Neural-network predictions for possibly hypothetical materials (not simulated directly):

## YSeH (0001) [P6_3/mmc] covered by MgCu2 (111), lattice match 2
ML-r2SCAN+rVV10 results
remark: this method failed a lab check
separation work: 1.36 J/m²

## SiO2/HfO2 (amorphous, oxide dipole layer with P/Lu = 75/25)
ML-r2SCAN meta-GGA results
remark: a learned potential made the glass; this method failed a lab check; the HfO2 is largely crystalline
threshold voltage shift: -0.378 V